At the ML-r2SCAN, quasi-harmonic to first order level, AgTi₂LaTe₂O₄ (P1̄) shows a r²SCAN orientation-averaged coefficient of linear thermal expansion at 300 K of 13 ppm/K.